Compound & Space group & Case & Theory & Remark & Result \\
\hline
bilayer NbTe2 & - & - & ML-r2SCAN+rVV10 & this method failed a lab check & work of separation 0.452 J/m² \\
Si$_{0.74}$Ti$_{0.21}$B$_{0.05}$O$_x$ glass & - & - & ML-r2SCAN with HSE06's shift & a learned potential made the glass; this method failed a lab check & estimated Tauc gap 4.98 eV \\
SrLi$_2$O$_4$ & #65 & - & ML-DFT (r2SCAN) & - & shear modulus 39.1 GPa \\
Rb$_3$AlTe$_3$ & #14 & for T = 300 K & ML-r2SCAN+rVV10 & - & isotopically pure lattice thermal conductivity 0.304 W/(m K) \\
Mn$_2$HfSi$_2$O$_9$ & #8 & - & ML-r2SCAN+U & - & bulk modulus 113 GPa \\
InTa3O9 & C2/c & - & ML-DFT (r2SCAN) & - & estimated band gap 4.25 eV \\
two-layer GeBr$_2$ & - & - & ML-r2SCAN+rVV10 & this method failed a lab check & work of separation 0.206 J/m² \\
TlO2 & Pa-3 & O migration by the vacancy mechanism, path: the easiest & ML-r2SCAN on a learned potential's paths & - & migration barrier 0.70 eV \\